Approximate values from a learned model for real and hypothetical materials:

| formula | space group | system | method | remark | result |
|---|---|---|---|---|---|
| amorphous Ta90Mg5Hf5 oxide | - | - | ML-r2SCAN | a learned potential made the glass | εs 18.8 |
| TiNi2Ga on c-BN(110) | - | - | ML-r2SCAN with HSE06 band edges | this method failed a lab check | Ec − EF at the interface 2.98 eV |
| ZrO2 with an Au3Ta metal gate | - | - | ML-r2SCAN | a learned potential made the glass; this method failed a lab check | effective workfunction Φ_eff 4.43 eV |
| amorphous Si98Sr2 oxide | - | - | an ML model of a learned potential | - | density 2.23 g/cm3 |
| yttrium copper bromide (Y4CuBr5) | #12 | - | ML-HSE06 | - | heat of formation -1.50 eV atom⁻¹ |
| AuGa on AlN(10-10) | - | - | ML-r2SCAN with HSE06 band edges | this method failed a lab check | Ec − EF at the interface 2.68 eV |
| Y2GaHf3N3 | Cmcm | - | ML-r2SCAN | - | intrinsic resistivity at 300 K 41.7 uOhm cm |
| In0.5625Al0.4375As/In0.9375Ga0.0625P on InP(001) | - | - | ML-HSE06+SOC | this method failed a lab check | conduction band offset ΔEc (positive if lower in In0.5625Al0.4375As) -0.14 eV |
| monolayer BiOBr on Ni(100) | - | - | ML-r2SCAN+rVV10 | - | work per unit area to rigidly separate the interface 0.70 J/m2 |
| SnSc6As2S3 | #12 | - | ML-r2SCAN | - | plasma frequency 3.60 eV |
| amorphous SiO2/HfO2 with an oxide layer of 75% Eu and 25% Sr | - | - | ML-r2SCAN | a learned potential made the glass; this method failed a lab check; the HfO2 is largely crystalline | ΔVt -0.622 V |
| Rh | P63/mmc | dilute Se solute | ML-r2SCAN | - | solution enthalpy referenced to the pure solute element 0.91 eV |
| C12H14O3(1-10) surface | #2 | - | an ML model of the study of adsorption in HSE06+D4 (starting from r2SCAN's structures) | - | CO adsorption energy (HSE06+D4) -0.26 eV |
| TiHfZrOx glass (Ti:Hf:Zr = 44:40:16) | - | - | ML-r2SCAN | a learned potential made the glass | εs 23.8 |
| rubidium copper ruthenium oxide (RbCu3Ru4O12) | #204 | neutral vacant O site, O-rich conditions | ML-r2SCAN | - | formation energy E_f 3.52 eV |
| La2Cu2Al | P4/mbm | - | ML-r2SCAN+rVV10 | - | B0 64 GPa |